Machine-learning estimates, not calculations

Formula; Symmetry; System; Theory; Remark; Result
HfZrO4; Pc; first-neighbour pair formed by the P_Zr substitutional defect and a vacant O site, an ordered alloy; ML-estimated HSE06; shallow levels aren't counted; ε(-2/-3) referenced to the valence band edge 4.94 eV
wurtzite AlN; -; P occupying one Al site adjacent to a single Ta atom replacing Al; ML-estimated HSE06; shallow levels aren't counted; transition level above valence band (-1/-2) 5.06 eV
α-Al2O3; -; one C atom in an interstitial position and substitutional Te on the O site side by side; ML-estimated HSE06; shallow levels aren't counted; transition level above valence band (-1/-2) 5.63 eV
rutile SnO2; -; Ag_Sn-Zn_Sn pair; estimated HSE06; shallow levels aren't counted; transition level above valence band (-3/-4) 2.45 eV
alpha-quartz SiO2; -; F interstitial and the Na_Si substitutional defect side by side; ML-predicted HSE06; shallow levels aren't counted; 0/-1 level, VBM-referenced 2.37 eV
3C-SiC; F-43m; H interstitial paired with interstitial K; estimated HSE06; shallow levels aren't counted; +2/0 level, VBM-referenced 1.27 eV
monoclinic HfO2; -; Ba_Hf-Fe_i pair; ML-HSE06; shallow levels aren't counted; position of the +1/0 level above the VBM 2.42 eV
hexagonal La2O3; -; complex of lithium substituting for lanthanum and the lanthanum vacancy; ML-HSE06; shallow levels aren't counted; (-1/-3) level measured from the valence band maximum 1.63 eV
orthorhombic Si2N2O; -; F on O's site next to Li on Si's site; estimated HSE06; shallow levels aren't counted; E(+1/0) − E_VBM 0.6 eV
quartz-type GeO2; -; complex of Sn substituting for Ge and W replacing a Ge atom; ML-predicted HSE06; shallow levels aren't counted; +1/0 thermodynamic level (from VBM) 3.47 eV
h-BN; -; F_N substitution next to a V_N vacancy; ML-predicted HSE06; shallow levels aren't counted; 0/-1 charge-state transition energy above the VBM 4.16 eV
zinc-blende SiGe; F-43m; Al on the Ge sublattice with Al occupying one Ge site as its nearest neighbour, an ordered alloy; ML-estimated HSE06; shallow levels aren't counted; ε(0/-2) referenced to the valence band edge 0.17 eV
rhombohedral LaAlO3; -; C atom occupying an O site next to a vacant O site; ML-HSE06; shallow levels aren't counted; energy of the -1/-2 transition above the valence band top 4.3 eV
bixbyite Y2O3; -; substitutional selenium on the oxygen sublattice paired with interstitial yttrium; estimated HSE06; shallow levels aren't counted; +5/+3 thermodynamic level (from VBM) 0.62 eV
wurtzite GaN; P63mc; 1NN complex of an extra Be atom between lattice sites with the Ga interstitial; ML-predicted HSE06; shallow levels aren't counted; E(+5/+3) − E_VBM 1.27 eV
β-Ga2O3; -; chlorine substituting for oxygen paired with a Nb_Ga substitution; surrogate HSE06; shallow levels aren't counted; +3/+2 charge-state transition energy above the VBM 2.39 eV